Output of a DFT surrogate for materials that may not exist.

Compound  Functional  Remark  Result
cubic ScPtSb(110) with a cubic C(110) overlayer  ML-r²SCAN+rVV10 with HSE06 band edges  -  VBO (C − ScPtSb) -1.1 eV
C2/c ZrMo2O8(001) on P3221 SiO2(01-11)  ML-r²SCAN+rVV10 with HSE06 band edges  -  VBO (ZrMo2O8 − SiO2) 0.1 eV
tetragonal Ba2ZnN2(001) with a tetragonal AgGaS2(101) overlayer, fit 2  ML-r²SCAN+rVV10 with HSE06 band edges  -  VBO (AgGaS2 − Ba2ZnN2) -1.7 eV
R-3c InF3(10-14) on I-42d CuGaSe2(110), fit 2  ML-r²SCAN+rVV10 with HSE06 band edges  -  VBO (InF3 − CuGaSe2) -5.0 eV
pyrochlore La2Zr2O7(110) with a trigonal CaZn2P2(10-11) overlayer  ML-r²SCAN+rVV10 with HSE06 band edges  -  VBO (CaZn2P2 − La2Zr2O7) 3.6 eV
tetragonal BaS3(001) with a cubic BaO(100) overlayer  ML-r²SCAN+rVV10 with HSE06 band edges  -  VBO (BaO − BaS3) 1.5 eV
P-3m1 SnS2(0001) on I41/amd TaBO4(100)  ML-r²SCAN+rVV10 with HSE06 band edges  -  VBO (SnS2 − TaBO4) 1.8 eV
trigonal Ho2O2Se(0001) with a rock-salt NaI(110) overlayer  ML-r²SCAN+rVV10 with HSE06 band edges  4f levels left out  VBO (NaI − Ho2O2Se) -1.2 eV
Pm-3m CsBr(110) on Pmc21 ScAlN2(010) [wurtzite (10-10)], fit 2  ML-r²SCAN+rVV10 with HSE06 band edges  -  VBO (CsBr − ScAlN2) -2.5 eV
trigonal SiO2(10-10) with a rhombohedral CuGaO2(01-12) overlayer  ML-r²SCAN+rVV10 with HSE06 band edges  -  VBO (CuGaO2 − SiO2) 2.9 eV
Fm-3m KCl(100) on I-42d CdSiAs2(110)  ML-r²SCAN+rVV10 with HSE06 band edges  -  VBO (KCl − CdSiAs2) -2.9 eV
cubic Ca3BiN(100) with a wurtzite-stannite Cu2MgSiSe4(010) overlayer  ML-r²SCAN+rVV10 with HSE06 band edges  -  VBO (Cu2MgSiSe4 − Ca3BiN) -1.9 eV
cubic CdSe(110) with a monoclinic MgMoO4(110) overlayer  ML-r²SCAN+rVV10 with HSE06 band edges  -  VBO (MgMoO4 − CdSe) -2.3 eV
chalcopyrite AgAlTe2(101) with a cubic BaZrO3(100) overlayer  ML-r²SCAN+rVV10 with HSE06 band edges  -  VBO (BaZrO3 − AgAlTe2) -2.4 eV
trigonal SiO2(01-11) with a tetragonal KrF2(112) overlayer  ML-r²SCAN+rVV10 with HSE06 band edges  -  VBO (KrF2 − SiO2) -0.1 eV
P63mc InN(0001)A on R-3m BaGeF6(11-20)  ML-r²SCAN+rVV10 with HSE06 band edges  -  VBO (InN − BaGeF6) 4.9 eV
SiO2(100) (P43212) with a rhombohedral KYS2(10-14) overlayer  ML-r²SCAN+rVV10 with HSE06 band edges  -  VBO (KYS2 − SiO2) 2.5 eV
P4/nmm LaOBr(001) on Fd-3m MgIn2S4(100), fit 2  ML-r²SCAN+rVV10 with HSE06 band edges  -  VBO (LaOBr − MgIn2S4) -0.2 eV
Pmc21 ScAlN2(010) [wurtzite (10-10)] on P21/c As2Se3(010)  ML-r²SCAN+rVV10 with HSE06 band edges  -  VBO (ScAlN2 − As2Se3) -0.8 eV
TiO2(100) (P42/mnm) with an aragonite-type LaBO3(101) overlayer  ML-r²SCAN+rVV10 with HSE06 band edges  -  VBO (LaBO3 − TiO2) 0.8 eV
orthorhombic CaH2(011) with a cubic BaS(100) overlayer  ML-r²SCAN+rVV10 with HSE06 band edges  -  VBO (BaS − CaH2) 0.1 eV
trigonal Si3N4(10-10) with a tetragonal ZnSnP2(110) overlayer  ML-r²SCAN+rVV10 with HSE06 band edges  -  VBO (ZnSnP2 − Si3N4) 1.4 eV
orthorhombic Cs2S3(010) with a trigonal ZrSe2(0001) overlayer  ML-r²SCAN+rVV10 with HSE06 band edges  -  VBO (ZrSe2 − Cs2S3) -0.1 eV
orthorhombic Sr2Nb2O7(010) with a vacancy-ordered double perovskite Cs2ZrCl6(110) overlayer, fit 2  ML-r²SCAN+rVV10 with HSE06 band edges  -  VBO (Cs2ZrCl6 − Sr2Nb2O7) -0.7 eV
tetragonal Ca2ZnN2(001) with a cubic CdTe(100) overlayer  ML-r²SCAN+rVV10 with HSE06 band edges  -  VBO (CdTe − Ca2ZnN2) -0.7 eV
cubic Ge(110) with a cubic SrZrO3(100) overlayer, fit 4  ML-r²SCAN+rVV10 with HSE06 band edges  -  VBO (SrZrO3 − Ge) -3.1 eV
tetragonal SnO2(100) with a cubic GeTe(110) overlayer  ML-r²SCAN+rVV10 with HSE06 band edges  -  VBO (GeTe − SnO2) 3.6 eV
trigonal SiO2(10-10) with a cubic LiBr(100) overlayer  ML-r²SCAN+rVV10 with HSE06 band edges  -  VBO (LiBr − SiO2) 2.1 eV
kesterite Cu2ZnSnS4(001) with a rhombohedral AlF3(01-12) overlayer, fit 2  ML-r²SCAN+rVV10 with HSE06 band edges  -  VBO (AlF3 − Cu2ZnSnS4) -7.1 eV
cubic NaF(100) with a tetragonal ZnF2(110) overlayer  ML-r²SCAN+rVV10 with HSE06 band edges  -  VBO (ZnF2 − NaF) -0.2 eV
tetragonal SnO2(100) with a cubic LaN(100) overlayer  ML-r²SCAN+rVV10 with HSE06 band edges  -  VBO (LaN − SnO2) 3.3 eV
orthorhombic BaAu2P4(001) with a ferroelectric orthorhombic HfO2(110) overlayer  ML-r²SCAN+rVV10 with HSE06 band edges  -  VBO (HfO2 − BaAu2P4) -3.5 eV